crystal	functional	remark	interfacial work of separation [J/m^2]
Nb2AgS4 (2L)	ML-r2SCAN+rVV10	this method failed a lab check	0.406
bilayer CoSb2O3Br2	ML-r2SCAN+rVV10	this method failed a lab check	0.251
bilayer NiGe2	ML-r2SCAN+rVV10	this method failed a lab check	0.439
Sn3Se4 (2L)	ML-r2SCAN+rVV10	this method failed a lab check	0.351
Na2Sn(OH)6 (2L)	ML-r2SCAN+rVV10	this method failed a lab check	0.434
bilayer Bi4S3Se3	ML-r2SCAN+rVV10	this method failed a lab check	0.286
bilayer MgSe	ML-r2SCAN+rVV10	this method failed a lab check	0.261
AgGa6N6H4O2 (2L)	ML-r2SCAN+rVV10	this method failed a lab check	0.413